# ML estimates for known or invented materials

Crystal & Theory & Remark & Valence band offset (first layer relative to the second layer) [eV] \\
\hline
InxAl1−xAs (x = 0.875)/HgxCd1−xS (x = 0.1875) interface on a (001) GaSb substrate & ML-HSE06 with spin–orbit coupling & this method failed a lab check & 0.93 \\
In0.625Ga0.375As/In0.375Al0.625As0.6875P0.3125 on InP(001) & ML-HSE06 with spin–orbit coupling & this method failed a lab check & 0.37 \\
In0.75Ga0.25As0.1875P0.8125/AlAs1−xPx (x = 0.375) interface on a (001) In0.1875Ga0.8125P substrate & ML-HSE06 with spin–orbit coupling & this method failed a lab check & 0.53 \\
cadmium sulfide/InxAl1−xAs (x = 0.3125) interface on a (001) InP substrate & ML-HSE06 with spin–orbit coupling & this method failed a lab check & -1.16 \\